# Values estimated by a neural network for materials that may not exist

ML-r2SCAN meta-GGA run on TlGaSi7Te12 in P1, No. 1, temperature: 300 finished: κ_L (avg., isotopically pure, 300 K, r2SCAN-BTE) = 0.258 W/(m K)
ML-r2SCAN meta-GGA run on MnGaSi in I4mm, No. 107, at T = 300 K finished: lattice thermal conductivity κ_l in the absence of isotopic disorder = 20.7 W/(m K)
ML-r²SCAN+U run on ZrTiVO6 in C2, No. 5, at T = 300 K finished: lattice thermal conductivity κ_l in the absence of isotopic disorder = 5.0 W/(m K)
ML-r²SCAN+rVV10 run on ScBiTe3 in Pnma, No. 62 finished: κ_L (avg., isotopically pure, 300 K, r2SCAN-BTE) = 1.22 W/(m K)
ML-r2SCAN meta-GGA run on Pd(SiO3)2 in P21/c, No. 14, at T = 300 K finished: lattice thermal conductivity κ_l in the absence of isotopic disorder = 18.3 W/(m K)
ML-r2SCAN meta-GGA run on BiTaO4 in P-1, at 300 K finished: lattice thermal conductivity κ_l in the absence of isotopic disorder = 1.94 W/(m K)
ML-r2SCAN meta-GGA run on Tb2Se3 (terbium(III) selenide) in Fddd, No. 70 finished: κ_L (avg., isotopically pure, 300 K, r2SCAN-BTE) = 2.97 W/(m K)
ML-r²SCAN+rVV10 run on Bi4Te5Se in Cm, No. 8 finished: κ_L (avg., isotopically pure, 300 K, r2SCAN-BTE) = 1.25 W/(m K)
ML-r²SCAN+U run on CsBaCoF6 in F-43m, No. 216, at T = 300 K finished: lattice thermal conductivity κ_l in the absence of isotopic disorder = 1.07 W/(m K)
ML-r2SCAN meta-GGA run on Sm5TaMo2O16 in P2/c, temperature: 300 finished: κ_L (avg., isotopically pure, 300 K, r2SCAN-BTE) = 2.22 W/(m K)
ML-r²SCAN+rVV10 run on LiAg3TiSe4 in P-43m, No. 215, at T = 300 K finished: lattice thermal conductivity κ_l in the absence of isotopic disorder = 0.97 W/(m K)
ML-r²SCAN+rVV10 run on Mg2CuPSe3S in C2/c, No. 15 finished: κ_L (avg., isotopically pure, 300 K, r2SCAN-BTE) = 2.49 W/(m K)
ML-r²SCAN+rVV10 run on Mg5Be3H6O7 in R-3m, No. 166 finished: κ_L (avg., isotopically pure, 300 K, r2SCAN-BTE) = 18.1 W/(m K)
ML-r2SCAN meta-GGA run on Li2Ga2SnSe6 in Cc, No. 9, at T = 300 K finished: lattice thermal conductivity κ_l in the absence of isotopic disorder = 2.30 W/(m K)
ML-r²SCAN+U run on MgGaO(PO4) in Pnma, No. 62, at T = 300 K finished: lattice thermal conductivity κ_l in the absence of isotopic disorder = 5.2 W/(m K)
ML-r²SCAN+rVV10 run on YBi3Se6 in R3m, No. 160 finished: κ_L (avg., isotopically pure, 300 K, r2SCAN-BTE) = 1.90 W/(m K)
ML-r2SCAN meta-GGA run on AcAlN2 in Pna21, No. 33, at T = 300 K finished: lattice thermal conductivity κ_l in the absence of isotopic disorder = 5.0 W/(m K)
ML-r2SCAN meta-GGA run on Ca2InAlF8 in P21, at 300 K finished: lattice thermal conductivity κ_l in the absence of isotopic disorder = 0.91 W/(m K)
ML-r²SCAN+rVV10 run on Ba3SnGe3Se in Fmm2 finished: κ_L (avg., isotopically pure, 300 K, r2SCAN-BTE) = 0.77 W/(m K)
ML-r2SCAN meta-GGA run on NaPO3AsH3 in P63, No. 173, at T = 300 K finished: lattice thermal conductivity κ_l in the absence of isotopic disorder = 1.76 W/(m K)
ML-r2SCAN meta-GGA run on B3AlN4 in Pm finished: κ_L (avg., isotopically pure, 300 K, r2SCAN-BTE) = 149 W/(m K)
ML-r2SCAN meta-GGA run on Li6Sm2Si2As2O15 in P4mm, No. 99, temperature: 300 finished: κ_L (avg., isotopically pure, 300 K, r2SCAN-BTE) = 3.7 W/(m K)
ML-r²SCAN+rVV10 run on Li2InBSe4 in P2/m, No. 10 finished: κ_L (avg., isotopically pure, 300 K, r2SCAN-BTE) = 1.59 W/(m K)
ML-r2SCAN meta-GGA run on Ba3Ga2O6 in I4/mmm, No. 139 finished: κ_L (avg., isotopically pure, 300 K, r2SCAN-BTE) = 4.1 W/(m K)
ML-r2SCAN meta-GGA run on Lu3GaO6 in R-3 finished: κ_L (avg., isotopically pure, 300 K, r2SCAN-BTE) = 10.6 W/(m K)
ML-r²SCAN+rVV10 run on GeS2O6Cl2 in Cc, No. 9, at T = 300 K finished: lattice thermal conductivity κ_l in the absence of isotopic disorder = 0.85 W/(m K)
ML-r2SCAN meta-GGA run on Na2GeSi6O15 in Cc, No. 9 finished: κ_L (avg., isotopically pure, 300 K, r2SCAN-BTE) = 1.72 W/(m K)
ML-r2SCAN meta-GGA run on Ca5Mg5Te4S6 in C2/c finished: κ_L (avg., isotopically pure, 300 K, r2SCAN-BTE) = 2.26 W/(m K)
ML-r2SCAN meta-GGA run on NaEr8Cu7S16 in C2, No. 5 finished: κ_L (avg., isotopically pure, 300 K, r2SCAN-BTE) = 1.48 W/(m K)
ML-r2SCAN meta-GGA run on YAl3Te6 in C2, No. 5, temperature: 300 finished: κ_L (avg., isotopically pure, 300 K, r2SCAN-BTE) = 1.26 W/(m K)
ML-r2SCAN meta-GGA run on C2AsPt in I-42d, at 300 K finished: lattice thermal conductivity κ_l in the absence of isotopic disorder = 20.3 W/(m K)
ML-r2SCAN meta-GGA run on SrGdCrO4 in C2/m, at 300 K finished: lattice thermal conductivity κ_l in the absence of isotopic disorder = 4.2 W/(m K)